cubic Ge(100)/hexagonal CdS(101̄0) stack; ML-r²SCAN+rVV10 (remark: this method failed a lab check); work of separation: 0.97 J/m2
tetragonal Ta₂Ni(110)/orthorhombic InPO₄(011) stack; ML-r²SCAN+rVV10 (remark: this method failed a lab check); work of separation: 3.12 J/m2